Surrogate-model predictions

Crystal  Space group  System  Theory  Result
zinc-blende GaAs  F-43m  Cd on Ga's site next to interstitial vanadium (V, which isn't a vacancy)  ML-predicted hybrid DFT (HSE06)  Eb (energy released on pairing) for (Cd_{Ga}-vanadium_{i})⁰ from Cd_{Ga}⁻ + vanadium_{i}⁺ 0.52 eV
wurtzite GaN  P63mc  interstitial F next to interstitial Ni  surrogate hybrid DFT (HSE06)  Eb (energy released on pairing) for (F_{i}-Ni_{i})⁺ from F_{i}⁻ + Ni_{i}²⁺ 1.38 eV
quartz (SiO2)  P3_221  O-site F complexed with the N interstitial  ML-predicted hybrid DFT (HSE06)  Eb (energy released on pairing) for (F_{O}-N_{i})²⁺ from F_{O}⁺ + N_{i}⁺ -0.92 eV
monoclinic HfO2  P2_1/c  Hf-site Na complexed with Hf-site Nb  ML-estimated hybrid DFT (HSE06)  Eb (energy released on pairing) for neutral pair from neutral constituents 3.31 eV
4H-SiC  P6_3mc  Si-site Ni complexed with the C self-interstitial  surrogate hybrid DFT (HSE06)  Eb (energy released on pairing) for (Ni_{Si}-C_{i})⁻ from Ni_{Si}⁻ + C_{i}⁰ 2.08 eV
β-Ga2O3  C2/m  Ga-site Mo complexed with Ga-site Ti  ML-hybrid DFT (HSE06)  Eb (energy released on pairing) for (Mo_{Ga}-Ti_{Ga})⁺ from Mo_{Ga}⁰ + Ti_{Ga}⁺ 0.06 eV
HfZrO4  Pc  Ga on Hf's site next to P on Zr's site, an ordered alloy  ML-estimated hybrid DFT (HSE06)  Eb (energy released on pairing) for (Ga_{Hf}-P_{Zr})⁺ from Ga_{Hf}⁰ + P_{Zr}⁺ 0.61 eV
monoclinic ZrO2  P2_1/c  Zr-site Fe complexed with Zr-site Li  ML-predicted hybrid DFT (HSE06)  Eb (energy released on pairing) for (Fe_{Zr}-Li_{Zr})²⁻ from Fe_{Zr}⁻ + Li_{Zr}⁻ 0.41 eV
InP  -  Cl interstitial complexed with the H interstitial  ML-estimated hybrid DFT (HSE06)  Eb (energy released on pairing) for (Cl_{i}-H_{i})⁰ from Cl_{i}⁻ + H_{i}⁺ 0.95 eV
Si  -  substitutional Au complexed with the Cu interstitial  ML-predicted hybrid DFT (HSE06)  Eb (energy released on pairing) for neutral pair from neutral constituents 1.22 eV
AlN  -  Al-site Be complexed with N-site Se  ML-estimated hybrid DFT (HSE06)  Eb (energy released on pairing) for (Be_{Al}-Se_{N})²⁺ from Be_{Al}⁰ + Se_{N}⁺ + h⁺ 1.92 eV
A-La2O3  -  O-site F complexed with the Li interstitial  ML-predicted hybrid DFT (HSE06)  Eb (energy released on pairing) for (F_{O}-Li_{i})²⁻ from F_{O}⁻ + Li_{i}⁻ 0.3 eV